Crystal	Space group	Method	Optical reflectivity R at 450 nm [%]
tetragonal Rh3Ge5	P4/mmm	ML-DFT (r2SCAN)	50.0